Estimates, from a fitted model

compound | ML-estimated formation enthalpy [eV/atom]
Ga$_{3}$Ni intermetallic: -0.31
NbTlBr$_{5}$Cl: -1.08
O$_{4}$TaTm [I4$_{1}$/amd]: -3.56
CeZn$_{3}$ intermetallic: -0.36
strontium rhenium oxide Sr$_{4}$ReO$_{6}$ [R$\bar{3}$c]: -2.77
nickel iridium oxide Ni$_{6}$IrO$_{12}$: -0.99
Zr4Al6SO16 [Pcc2]: -3.51
BiSeCl [Pnma]: -0.66
Li$_{6}$MgSn$_{2}$ intermetallic: -0.40
CoH$_{3}$O$_{3}$: -1.11
ZrMg: -0.04
gadolinium niobium oxide Gd$_{5}$Nb$_{18}$O$_{28}$: -2.70
NaRu intermetallic [I4$_{1}$/acd]: 0.31
LaBiO3: -2.50
FeSb (iron monoantimonide): -0.08
lanthanum cobalt manganese oxide LaCo$_{0.8}$Mn$_{0.2}$O$_{2.992}$ [R$\bar{3}$c]: -2.66
Na$_{7}$H$_{15}$Ru$_{2}$: -0.29
dysprosium platinum sulfide Dy$_{2}$Pt$_{2}$S$_{7}$: -1.25
AsCBr: 0.54
Cl$_{3}$NO$_{3}$Pr$_{4}$: -3.14
Cs$_{3}$Te$_{11}$Y$_{3}$: -1.15
HoTlPd0.25Pt0.75: -0.84
EuRe$_{2}$ intermetallic [I4/mmm]: -0.02
Al2CuO: -1.25
NI$_{3}$ [R$\bar{3}$]: 0.35
aluminum carbide Al$_{2}$C$_{3}$: -0.01
barium aluminum oxide Ba$_{3}$Al$_{2}$O$_{6}$: -3.30
SbOI: -0.93
lead yttrium oxide Pb$_{0.7}$Y$_{0.3}$O$_{1.915}$: -1.75
Ca3FeCrO6: -2.77
Ti2O5: -3.02
ClZn: -1.16